Machine-learning estimates, not calculations

film of cubic ZnGa2O4(100) on cubic LiCl(100) | ML-predicted r²SCAN+rVV10 | separation work 0.8 J m-2
film of fcc Au(100) on rhombohedral KDyS2(10-14) | ML-predicted r²SCAN+rVV10 (remark: this method failed a lab check: work of separation) | separation work 1 J m-2
Ca(111) in contact with zircon-type YVO4(110) | ML-predicted r²SCAN+rVV10 (remark: this method failed a lab check: a work of adhesion's change between two substrates) | ideal work of separation (W_sep) 1.4 J m-2
film of tetragonal BaTiO3(100) on cubic Si(110) | ML-predicted r²SCAN+rVV10 | separation work 1.7 J m-2
film of cubic Nb3Pt(110) on cubic MgPd(110) | ML-predicted r²SCAN+rVV10 | separation work 3.2 J m-2
Pm-3m ErMg(100) on I4/mcm Mo2B(001) | ML-predicted r²SCAN+rVV10 | separation work 3.9 J m-2
P21/m Ta2Se3(10-1) on F-43m BP(100) | ML-predicted r²SCAN+rVV10 (remark: this method failed a lab check: work of separation) | separation work 0.8 J m-2
Cd(0001) in contact with Si3N4(0001) (β-silicon nitride type) | ML-predicted r²SCAN+rVV10 (remark: this method failed its lab check) | ideal work of separation (W_sep) 0.9 J m-2
film of tetragonal SrTiN2(001) on half-Heusler YPtSb(110) | ML-predicted r²SCAN+rVV10 | separation work 0.9 J m-2
R-3m MgB9N(0001) on Fm-3m Mg2Sn(111) | ML-predicted r²SCAN+rVV10 | separation work 1 J m-2
Fd-3m LaRh2(110) on Fd-3m LaPt2(100) | ML-predicted r²SCAN+rVV10 | separation work 3.1 J m-2
film of CsCl-type LiTl(110) on cubic Ta3Al2C(100) | ML-predicted r²SCAN+rVV10 | separation work 2.1 J m-2
film of rutile RuO2(110) on rock-salt LiH(100) | ML-predicted r²SCAN+rVV10 (remark: this method failed a lab check: work of separation) | separation work 1.9 J m-2
Pm-3n Cr3Si(100) on R-3m Sb2Te3(0001) | ML-predicted r²SCAN+rVV10 (remark: this method failed a lab check: work of separation) | separation work 2 J m-2
film of cubic ZnSe(110) on cubic KBr(110) | ML-predicted r²SCAN+rVV10 | separation work 0.3 J m-2
I4/m Ti4O5(101) on P4/mmm CuAu(001) | ML-predicted r²SCAN+rVV10 | separation work 3.1 J m-2